Surrogate-model predictions for possibly hypothetical materials (not first-principles results)

With ML-r2SCAN, we obtain for IrRh8 (space group I4/mmm) a width of hyperbolic range of 0.000 eV.

Calculations on In3Ce8AsS4 (space group #19) with ML-r2SCAN yield a width of hyperbolic range of 0.000 eV.

Calculations on Ga3Au2Hf3 (space group #189) with ML-r2SCAN yield a width of hyperbolic range of 0.000 eV.

With ML-r2SCAN+rVV10, we obtain for LaYSb (space group I4/mmm) a width of hyperbolic range of 0.000 eV.

Calculations on NbSc5W4 (space group P4/mmm) with ML-r2SCAN yield a width of hyperbolic range of 0.000 eV.

With ML-r2SCAN, we obtain for LaYIr2Pd4 (space group Pmmm) a width of hyperbolic range of 0.000 eV.

With ML-r2SCAN, we obtain for Pt4SeS4 (space group #12) a width of hyperbolic range of 0.001 eV.

With ML-r2SCAN, we obtain for PdOs5Ga9La (space group #44) a width of hyperbolic range of 0.000 eV.

Calculations on In4Mg7Ba3 (space group #12) with ML-r2SCAN yield a width of hyperbolic range of 0.000 eV.

With ML-r2SCAN+rVV10, we obtain for BaRhBi2 (space group C2/c) a width of hyperbolic range of 0.000 eV.

Calculations on Ga4NiZn (space group I4/mcm) with ML-r2SCAN yield a width of hyperbolic range of 0.000 eV.

With ML-r2SCAN, we obtain for Pd7InGa2 (space group I4/mmm) a width of hyperbolic range of 0.000 eV.

With ML-r2SCAN, we obtain for Nb2Y5N7 (space group #65) a width of hyperbolic range of 0.000 eV.

Calculations on Nb2PtS6 (space group C2/m) with ML-r2SCAN+rVV10 yield a width of hyperbolic range of 0.368 eV.

With ML-r2SCAN, we obtain for GaCs2Hf6 (space group #69) a width of hyperbolic range of 0.001 eV.

Calculations on BiNiSr (space group #12) with ML-r2SCAN+rVV10 yield a width of hyperbolic range of 0.110 eV.

Calculations on Sc8Ni3B12W (space group #25) with ML-r2SCAN yield a width of hyperbolic range of 0.000 eV.

Calculations on Ga3Ru2Mg (space group #65) with ML-r2SCAN yield a width of hyperbolic range of 0.000 eV.

With ML-r2SCAN, we obtain for In4PtCu (space group I4/mcm) a width of hyperbolic range of 0.000 eV.

With ML-r2SCAN, we obtain for Pt3Pd3Cu2Zn4Li4 (space group #65) a width of hyperbolic range of 0.000 eV.

Calculations on Pt2PdRuY6 (space group #146) with ML-r2SCAN yield a width of hyperbolic range of 0.000 eV.

Calculations on Ti4Mg3CaSe12 (space group #139) with ML-r2SCAN+rVV10 yield a width of hyperbolic range of 0.000 eV.

With ML-r2SCAN, we obtain for Sr5La5Bi2 (space group Pm) a width of hyperbolic range of 0.000 eV.

Calculations on Zn4FeMg (space group #51) with ML-r2SCAN yield a width of hyperbolic range of 0.000 eV.